Machine-learning estimates, not calculations

Calculations on I4/mmm Mn2Au (001) on a P63mc ZnO (0001)B substrate with ML-estimated r2SCAN+rVV10 (remark: this method failed a lab check: work of separation) yield an interface separation energy of 2.61 J/m2.
With ML-estimated r2SCAN+rVV10, we obtain for P213 PdGa (110) on a P2/c InTaO4 (010) substrate (remark: this method failed a lab check: work of separation) an interface separation energy of 1.2 J/m2.
With ML-estimated r2SCAN+rVV10, we obtain for Pnma Cs2S (100) on a Cmcm NaAlF4 (010) substrate an interface separation energy of 0.33 J/m2.
Calculations on Immm Sr2PdO3 (001) on a P-3m1 SrMg2As2 (0001) substrate with ML-estimated r2SCAN+rVV10 yield an interface separation energy of 1.18 J/m2.